Calculated results with some random noise added

4H-SiC in #186, phosphorus–phosphorus complex (P_C–P_C) by approximate hybrid DFT (HSE06) => binding energy (positive if they attract) (between neutral defects) -0.49 eV
monoclinic ZnGaInO₄ in #10, tin–tungsten complex (Sn_In–W_In), an ordered alloy by approximate hybrid DFT (HSE06) => binding energy (positive if they attract) (between neutral defects) -0.7 eV
c-BN, beryllium–hydrogen complex (Be_B–Hᵢ) by approximate hybrid DFT (HSE06) => binding energy (positive if they attract) (between neutral defects) 5.7 eV
monoclinic HfO₂, silicon–copper complex (Si_Hf–Cuᵢ) by approximate hybrid DFT (HSE06) => transition level above valence band (+3/+2) 1.03 eV
monoclinic ZrHfO₄ in #7, lanthanum–lanthanum complex (La_Zr–La_Zr), an ordered alloy by approximate hybrid DFT (HSE06) (remark: La_Zr–La_Zr(+1) has rearranged away from the named sites; the host may rearrange around La_Zr–La_Zr(+1); a lower state of La_Zr–La_Zr(+1) may be missing; La_Zr–La_Zr(0) has rearranged away from the named sites; the host may rearrange around La_Zr–La_Zr(0)) => transition level above valence band (+1/0) 0.85 eV
beta-Si₃N₄, germanium–germanium complex (Ge_Si–Ge_Si) by approximate hybrid DFT (HSE06) (remark: Ge_Si–Ge_Si(-4) has rearranged away from the named sites; Ge_Si–Ge_Si(-4) may not be converged; some electrons of Ge_Si–Ge_Si(-4) may be the host's own) => binding energy (positive if they attract) (Ge_Si(-2) + Ge_Si(-2) → Ge_Si–Ge_Si(-4)) -1.57 eV
GaN, migration of the S_N–V_N pair, charge state +2 by approximate DFT (r2SCAN) (remark: The guest and the vacancy have formal charges of one sign, so they may repel, and be kept together only by the definition) => migration barrier (within the (0 0 1) plane) 4.24 eV